crystal  space group  case  theory  remark  result
CaY3B8Os8  Fddd, no. 70  -  ML-r²SCAN  -  bulk modulus 214 GPa
Pm-3m HoHg(111) on P42/mnm MnF2(110)  -  -  ML-r²SCAN+rVV10 with HSE06 band edges  this method failed a lab check; 4f levels left out  electron barrier 1.56 eV
Sn3Co3CrBaSe12  C2/m, no. 12  -  ML-r²SCAN  -  energy of formation -0.64 eV per atom
La5AuSe8  I-4  (121) surface  ML-r²SCAN  -  surface energy 0.59 J/m²
SnYbCl4  P2/m, no. 10  -  ML-r²SCAN  -  electronic permittivity by r2SCAN 4.29
Zn2FeCuO6  C2/c, no. 15  -  ML-r²SCAN+U  -  bulk modulus 153 GPa
Sc2MgO4  Imma, no. 74  V_O^×, μ_O at the O-rich limit  ML-r²SCAN  -  defect formation energy 7.07 eV
glassy gallium niobium oxide (Ga0.52Nb0.48O1.98)  -  -  ML-r²SCAN+rVV10  a learned potential made the glass  density 4.62 g/cm³
calcium hydride  Pnma, no. 62  Pr_Ca  ML-r²SCAN with HSE06 band edges  further charges may be stable; 4f levels left out  transition level above valence band (+1/0) 3.64 eV
TiLu2SiO7(001)  P2_1, no. 4  -  ML-r²SCAN+rVV10  -  ionization potential 6.83 eV
In0.5Al0.3125Ga0.1875As/AlAs0.4375P0.3125Sb0.25 heterojunction, strained to InP (001)  -  -  ML-HSE06+SOC  this method failed a lab check  hole barrier from the first layer into the second 0.01 eV
1L-HfSe2/Mg (10-10) interface  -  -  ML-r²SCAN+rVV10  -  unrelaxed work of separation 0.64 J/m²
cobalt metagermanate  R-3, no. 148  oxygen vacancy (V_O) diffusion, ion charge: -2, path: the easiest  ML-HSE06 on a learned potential's paths  -  migration barrier 0.93 eV
Ag (111)/ZnTiO3 (10−14)  -  -  ML-r²SCAN+rVV10  this method failed a lab check  work of separation 0.77 J/m²
Mo2BiYSr6O12  R-3c, no. 167  -  ML-GGA-PBEsol  -  bulk modulus 107 GPa
Zn5Be3Ba2Te6Se4  Cmmm, no. 65  -  ML-HSE  -  estimated band gap 2.18 eV
Mn5Rb3Se5(021)  C222_1, no. 20  -  ML-GGA-PBEsol  -  surface energy 0.33 J/m²
Sr2Sb2O5  Pnma, no. 62  -  ML-r²SCAN  -  hole mass 1.32 m_e
Li5SiP3(10-1)  Cc, no. 9  from the bulk band edges  ML-r²SCAN  -  ionization potential 3.86 eV
SnCr2(213)  I4/mcm, no. 140  -  ML-r²SCAN  -  surface energy 0.99 J/m²
Zn2Cu2Ca3As4  P-3m1, no. 164  Gd_Ca  ML-r²SCAN with HSE06 band edges  further charges may be stable; 4f levels left out  transition level above valence band (+1/0) 0.56 eV
Pt9Ti2Sc  P4/mmm, no. 123  -  ML-r²SCAN  -  plasma frequency 2.93 eV
MgAs4  P4_12_12, no. 92  S_As, at the chemical potential limit most favorable to the defect  ML-r²SCAN with HSE06 band edges  further charges may be stable  formation energy with Fermi level in mid gap 1.67 eV
W4Ba11O23  P1, no. 1  -  ML-r²SCAN  -  shear modulus 35.3 GPa